ML estimates (not simulated directly).

Ca3GeS (space group Cmcm) by ML-r2SCAN+rVV10 => heat of formation -1.30 eV/atom
PtCr$_2$S$_5$ (space group R$\bar{3}$m) by ML-r2SCAN+rVV10 => heat of formation -0.73 eV/atom
YMg2Si2Se (space group Cmme) by ML-DFT (r2SCAN) => heat of formation -0.77 eV/atom
FeRuRhAs (space group F$\bar{4}$3m) by ML-DFT (r2SCAN) => heat of formation -0.12 eV/atom
CaCrIn$_5$ (space group P4/mmm) by ML-DFT (LDA) => heat of formation -0.14 eV/atom
Nb5Ga5Fe3Si2 (space group P63/m) by ML-DFT (r2SCAN) => heat of formation -0.35 eV/atom
Ca$_3$Ge$_8$H (space group R$\bar{3}$m) by ML-DFT (r2SCAN) => heat of formation -0.40 eV/atom
TaPt$_6$Sn (space group P4/mmm) by ML-DFT (r2SCAN) => heat of formation -0.55 eV/atom
La9In6Se9O11 (space group Cc) by ML-DFT (r2SCAN) => heat of formation -2.52 eV/atom
Pb$_3$O$_2$(OH)$_2$ (space group P$\bar{4}$2$_1$c) by ML-DFT (r2SCAN) => heat of formation -1.13 eV/atom
GaTi$_2$SiN$_5$ (space group I4$_1$/amd) by ML-DFT (r2SCAN) => heat of formation -1.20 eV/atom
K$_4$SeO$_5$ (space group P$\bar{1}$) by ML-DFT (r2SCAN) => heat of formation -1.44 eV/atom